Surrogate-model predictions

Crystal	Method	Remark	Result
Pm-3m ScPt3(110) on I-42d ZnSnAs2(110)	surrogate r²SCAN+rVV10	this method failed a lab check: work of separation	separation work 3.08 J m-2
ScPt$_3$(100) on a Rh(100) substrate	surrogate r²SCAN+rVV10	-	separation work 4.49 J m-2
ScAlO$_3$(100) on an orthorhombic perovskite BaTiO$_3$(010) substrate	surrogate r²SCAN+rVV10	-	separation work 1.6 J m-2
YIr$_2$(110) on a LaCd(100) substrate	surrogate r²SCAN+rVV10	-	separation work 3.83 J m-2
Cu$_3$Sn(100) on a BaH$_2$(100) substrate	surrogate r²SCAN+rVV10	this method failed a lab check: work of separation	separation work 1.25 J m-2
P63/mmc V2AlC(0001) on Fm-3m Ag(110)	surrogate r²SCAN+rVV10	-	separation work 2.87 J m-2
Ru(10$\bar{1}$0) on a Mn$_2$Au(001) substrate	surrogate r²SCAN+rVV10	-	separation work 4.29 J m-2
Fd-3m Bi2Ir2O7(100) on Pm-3m HoHg(100)	surrogate r²SCAN+rVV10	-	separation work 4.89 J m-2
Ra(100) on an YSe(100) substrate	surrogate r²SCAN+rVV10	-	separation work 0.54 J m-2
Pt$_3$Sn(111)–KBr(001) interface	surrogate r²SCAN+rVV10	this method failed a lab check: a work of adhesion's change between two substrates	ideal work of separation (W$_{sep}$) 0.49 J m-2
MnTiO$_3$(01$\bar{1}$2) on a CdCN$_2$(01$\bar{1}$2) substrate	surrogate r²SCAN+rVV10	-	separation work 1.03 J m-2
Cmcm ZrGe2(010) on P4/nmm ZrS(001)	surrogate r²SCAN+rVV10	-	separation work 1.51 J m-2
Ibam V6Si5(011) on P6/mmm MgB2(10-10)	surrogate r²SCAN+rVV10	-	separation work 4.54 J m-2
Pd(100) on a Na$_2$O(111) substrate	surrogate r²SCAN+rVV10	this method failed a lab check: work of separation	separation work 0.7 J m-2
ThNi$_2$(10$\bar{1}$1) on a TiB$_2$(0001) substrate	surrogate r²SCAN+rVV10	-	separation work 4.97 J m-2
MgBr$_2$(0001) on a KI(110) substrate	surrogate r²SCAN+rVV10	-	separation work 0.15 J m-2
Ga(100) on a GeS(100) substrate	surrogate r²SCAN+rVV10	this method failed a lab check: work of separation	separation work 0.58 J m-2
Pm-3m TmTl(110) on R-3m RbNdO2(10-14)	surrogate r²SCAN+rVV10	this method failed a lab check: work of separation	separation work 1.05 J m-2
Ir(100) on a SiSe$_2$(010) substrate	surrogate r²SCAN+rVV10	this method failed a lab check: work of separation	separation work 2.39 J m-2
Ca$_3$V$_2$O$_8$(100) on a SnO$_2$(101) substrate	surrogate r²SCAN+rVV10	-	separation work 1.01 J m-2
P63/mmc Tc(0001) on R-3c TeO3(0001)	surrogate r²SCAN+rVV10	this method failed a lab check: work of separation	separation work 5.49 J m-2
Ba$_2$ZnSb$_2$(010) on an AlInAs$_2$(100) [zincblende (110)] substrate	surrogate r²SCAN+rVV10	-	separation work 0.56 J m-2
Pm-3m VIr3(111) on R-3m Y2C(0001)	surrogate r²SCAN+rVV10	-	separation work 3.86 J m-2
tetragonal MoO$_2$(100) on a Pm(0001) substrate	surrogate r²SCAN+rVV10	-	separation work 3.16 J m-2
YNiSb(110) on an AgInTe$_2$(110) substrate	surrogate r²SCAN+rVV10	-	separation work 1.66 J m-2
PtGe$_2$(101) on a Nb$_3$B$_2$(100) substrate	surrogate r²SCAN+rVV10	-	separation work 3.76 J m-2
BaNbO$_3$(100) on a PdSe$_2$(001) substrate	surrogate r²SCAN+rVV10	this method failed a lab check: work of separation	separation work 1.35 J m-2
P6/mmm SrPd5(0001) on I4/mmm Ca4P2O(001)	surrogate r²SCAN+rVV10	this method failed a lab check: work of separation	separation work 2.37 J m-2
CoGe(100) on an YOF(01$\bar{1}$2) substrate	surrogate r²SCAN+rVV10	this method failed a lab check: work of separation	separation work 0.85 J m-2
ZrS$_2$(0001) on a DyCl$_3$(001) substrate	surrogate r²SCAN+rVV10	-	separation work 0.08 J m-2
TiW(100) [bcc (100)] on a NdZn(111) substrate	surrogate r²SCAN+rVV10	-	separation work 2.91 J m-2
Fe(110) on a CdSiAs$_2$(110) substrate	surrogate r²SCAN+rVV10	this method failed a lab check: work of separation	separation work 2.4 J m-2